an ML model of a dielectric-dependent hybrid+SOC predicts that β-(In0.25Ga0.75)2O3/β-Ga2O3, (010) orientation, at the in-plane lattice constant of β-Al1.25In0.5Ga0.25O3 (remark: this method failed a lab check) has a VBM of the first layer relative to the second layer of 0.0 eV. ML-DFT (r2SCAN) predicts that ScTi3Nb6Zn2Fe (I4/mmm) has a K0 of 129 GPa. ML-DFT (r2SCAN) predicts that a (001) slab of monoclinic Cs5RbH6 (No. 12) has a surface energy σ of 0.2 J/m^2. ML-r²SCAN+rVV10 predicts that the (110) surface of AgBSeO (Cc) has a surface energy σ of 0.3 J/m^2. ML-hybrid DFT (HSE06) predicts that monoclinic La2Zr2ZnO8 (No. 4) has a high-frequency dielectric constant ε∞ of 4.2. ML-r²SCAN+rVV10 gives a-(ZnO)0.81(Al2O3)0.19 (remark: a learned potential made the glass) an E_form of -2.2 eV atom⁻¹. ML-r²SCAN+rVV10 gives TiAl3(001) [I4/mmm] covered by Sc2C(0001) [P-3m1] (remark: this method failed a lab check) an ideal work of separation (W_sep) of 2.9 J/m^2. ML-DFT (r2SCAN) gives triclinic Sr3CaGa16O24 (No. 2) a predicted Eg of 2.8 eV. ML-DFT (r2SCAN) gives a (211) slab of cubic CuAuBe2 (No. 225) a WF of 4.7 eV. ML-DFT (r2SCAN) predicts that orthorhombic hydrated lime (No. 58) has a modulus of rigidity of 27 GPa. ML-DFT (r2SCAN) gives tetragonal Ba2PdO2Cl2 (No. 139) a modulus of rigidity of 29 GPa. ML-DFT (r2SCAN) predicts that warwickite-type MgInO(BO3) has a me* of 0.4 m0. ML-DFT (r2SCAN) gives a-Hf55N11H34 (at.%, 2.330 g/cm3) (remark: a learned potential made the glass) a static relative permittivity εr of 17. ML-r²SCAN with hybrid band edges gives the amorphous In0.7Nb0.3Al0.91N0.39–GaN interface (remark: a learned potential made the glass; this method failed a lab check) a CBM of the insulator relative to the semiconductor of 0.3 eV. ML-r²SCAN with HSE06 band edges gives the interface between Ni3Sb and Ge(001) (remark: this method failed a lab check) an n-type Schottky barrier of 0.6 eV. ML-DFT (r2SCAN) gives the (112) surface of Ca9Ti3Ge6N2 (P-1) a surface energy σ of 0.9 J/m^2. ML-DFT (r2SCAN) predicts that tetragonal MgZnSe2 (No. 122) has an effective mass (holes) of 0.9 m0. ML-r²SCAN+rVV10 gives a-Zr16As38Se11S35 (at.%) (remark: a learned potential made the glass) an elastic modulus of 28 GPa. ML-DFT (r2SCAN) gives triclinic Sr8Nb7CdGa10Pt7 (No. 1) a heat of formation of -0.6 eV atom⁻¹. ML-r²SCAN+rVV10 gives P-3m1 Co2AlSi2(0001) on R-3m RbSmSe2(0001) (remark: this method failed a lab check) an ideal work of separation (W_sep) of 0.3 J/m^2. an ML model of a dielectric-dependent hybrid+SOC predicts that β-Ga2O3/β-Al0.5In0.5GaO3 on β-Al0.75In0.25GaO3(001) (remark: this method failed a lab check) has a CBM of the second layer relative to the first layer of 0.0 eV. ML-hybrid DFT (HSE06) predicts that S-site N (N_{S}) in trigonal In4Se3S2 (No. 156) (remark: further charges may be stable) has an E(0/-) - E_VBM of 0.4 eV. ML-DFT (r2SCAN) predicts that RbMn4Al2As2 (P4/mmm) has a K0 of 36 GPa. ML-DFT (r2SCAN) predicts that V3TeS2F3 (Pna21) has a modulus of rigidity of 29 GPa.